Estimated by a model fitted to DFT

At the surrogate r²SCAN+rVV10 level, tetragonal TiH2(112) on a cubic Cu(111) substrate shows a separation work of 2.35 J m-2.
According to surrogate r²SCAN+rVV10, cubic Nb3Te(100) on a cubic LaSn3(100) substrate has a separation work of 2.6 J m-2.
At the surrogate r²SCAN+rVV10 level, orthorhombic Fe3C(110) on a hexagonal Mg(10-10) substrate shows a separation work of 1.93 J m-2.
According to surrogate r²SCAN+rVV10, orthorhombic VB(010) on a cubic PrPt2(110) substrate has a separation work of 3.99 J m-2.